# Approximate values from a learned model for real and hypothetical materials

ML-r2SCAN with HSE06 band edges gives a N-for-O substitution in Cs₃IO₅ in Cmcm, no. 63 (at the allowed chemical potentials that minimize its formation energy) (remark: further charges may be stable) a formation energy with Fermi level in mid gap of 4.2 eV.
an ML model of the study of a defect (r2SCAN, against HSE06's band edges) gives a Sr-for-Ca substitution in layered perovskite Ca₃Ti₂O₇ (remark: further charges may be stable) a defect's formation energy in mid-gap, under the growth that favours it of 0.2 eV.
an ML model of the study of a defect (r2SCAN, against HSE06's band edges) predicts that interstitial Ag in CaSiO3 in P21/c (remark: further charges may be stable) has a defect's formation energy in mid-gap, under the growth that favours it of 2.3 eV.
ML-r2SCAN+rVV10 with HSE06 band edges predicts that Hf on S's site in NiHf3S6 in P31m (in the growth that favours it most) (remark: further charges may be stable) has a formation energy with Fermi level in mid gap of 4.3 eV.
an ML model of the study of a defect (r2SCAN, against HSE06's band edges) gives a native O interstitial in KPaO₂S in P4mm, no. 99 (remark: further charges may be stable) a defect's formation energy in mid-gap, under the growth that favours it of 1.6 eV.
ML-r2SCAN+rVV10 with HSE06 band edges predicts that F on Te's site in GeTe in Pnma (in the growth that favours it most) (remark: further charges may be stable) has a formation energy with Fermi level in mid gap of 1.4 eV.
ML-r2SCAN+rVV10 with HSE06 band edges predicts that Sn on Sb's site in GaInSb2 in P-4m2 (in the growth that favours it most) (remark: further charges may be stable) has a formation energy with Fermi level in mid gap of 0.4 eV.
ML-r2SCAN with HSE06 band edges gives antisite As on the P sublattice in ZnGeAsP in Cc, no. 9 (at the allowed chemical potentials that minimize its formation energy) (remark: further charges may be stable) a formation energy with Fermi level in mid gap of 0.0 eV.
ML-r2SCAN+rVV10 with HSE06 band edges gives a Te-site vacancy in ordered Ge₀.₅Si₀.₅Te in R3m, no. 160 (at the allowed chemical potentials that minimize its formation energy) (remark: further charges may be stable) a formation energy with Fermi level in mid gap of 1.9 eV.
ML-r2SCAN with HSE06 band edges gives a F-site vacancy in iridium tetrafluoride (IrF₄) in Fdd2, no. 43 (at the allowed chemical potentials that minimize its formation energy) (remark: further charges may be stable) a formation energy with Fermi level in mid gap of 0.9 eV.
an ML model of the study of a defect (r2SCAN+rVV10, against HSE06's band edges) predicts that antisite Sn on the S sublattice in tin(IV) sulfide (SnS₂) in C2/m, no. 12 (remark: further charges may be stable) has a defect's formation energy in mid-gap, under the growth that favours it of 1.4 eV.
ML-r2SCAN+rVV10 with HSE06 band edges gives antisite Se on the Te sublattice in ordered MgTe₀.₅Se₀.₅ in P4̄m2, no. 115 (at the allowed chemical potentials that minimize its formation energy) (remark: further charges may be stable) a formation energy with Fermi level in mid gap of 0.0 eV.
ML-r2SCAN with HSE06 band edges predicts that Mg on Ge's site in Mg2GeS4 in Pnma (in the growth that favours it most) (remark: further charges may be stable) has a formation energy with Fermi level in mid gap of 1.7 eV.
an ML model of the study of a defect (r2SCAN, against HSE06's band edges) gives a H interstitial defect in Zn₄Ga₃Al₅O₁₆ in P1, no. 1 (remark: further charges may be stable) a defect's formation energy in mid-gap, under the growth that favours it of 0.7 eV.
ML-r2SCAN with HSE06 band edges predicts that a Bi-site vacancy in NbPdBi in F4̄3m, no. 216 (at the allowed chemical potentials that minimize its formation energy) (remark: further charges may be stable) has a formation energy with Fermi level in mid gap of 3.6 eV.
an ML model of the study of a defect (r2SCAN+rVV10, against HSE06's band edges) gives a Be interstitial defect in arsenic(III) telluride (As₂Te₃) in P2₁/m, no. 11 (remark: further charges may be stable) a defect's formation energy in mid-gap, under the growth that favours it of 1.4 eV.
an ML model of the study of a defect (r2SCAN, against HSE06's band edges, with one trapped carrier's self-interaction removed) predicts that Li on Be's site in BeS in R3m (remark: further charges may be stable) has a defect's formation energy in mid-gap, under the growth that favours it of 0.0 eV.
an ML model of the study of a defect (r2SCAN, against HSE06's band edges) gives Nb on Ag's site in Ag2CdSiS4 in I-42m (remark: further charges may be stable) a defect's formation energy in mid-gap, under the growth that favours it of 3.0 eV.
ML-r2SCAN with HSE06 band edges predicts that a F-for-O substitution in copper scandium oxide (CuScO₂) in P6₃/mmc, no. 194 (at the allowed chemical potentials that minimize its formation energy) (remark: further charges may be stable) has a formation energy with Fermi level in mid gap of 2.2 eV.
ML-r2SCAN+rVV10 with HSE06 band edges predicts that a native Ca interstitial in ordered Sr₀.₅Ca₀.₅S in P4/nmm, no. 129 (at the allowed chemical potentials that minimize its formation energy) (remark: further charges may be stable) has a formation energy with Fermi level in mid gap of 1.2 eV.
ML-r2SCAN with HSE06 band edges gives a Tb-for-La substitution in lanthanum oxyfluoride (LaOF) in R3̄m, no. 166 (at the allowed chemical potentials that minimize its formation energy) (remark: further charges may be stable) a formation energy with Fermi level in mid gap of 0.2 eV.
an ML model of the study of a defect (r2SCAN+rVV10, against HSE06's band edges) predicts that a H interstitial defect in Nb₃Sb₂Te₅ in I4̄3m, no. 217 (remark: further charges may be stable) has a defect's formation energy in mid-gap, under the growth that favours it of 1.5 eV.
ML-r2SCAN with HSE06 band edges predicts that P on Ge's site in Ag2GeS3 in Cmc21 (in the growth that favours it most) (remark: further charges may be stable) has a formation energy with Fermi level in mid gap of 0.6 eV.
ML-r2SCAN with HSE06 band edges gives antisite Ba on the As sublattice in barium pyroarsenate (Ba₂As₂O₇) in P2₁, no. 4 (at the allowed chemical potentials that minimize its formation energy) (remark: further charges may be stable) a formation energy with Fermi level in mid gap of 4.4 eV.